Machine-learning estimates, not calculations

wurtzite ZnO, Re on Zn moving with a neighbouring V_Zn with charge -2 | ML-r2SCAN | kinetic barrier to long-range diffusion 1.52 eV
HfO2 (space group Pca21), vacancy-assisted Y on Hf sites (with V_Hf) in charge state -5, polar orthorhombic | ML-estimated HSE06 | migration barrier 2.81 eV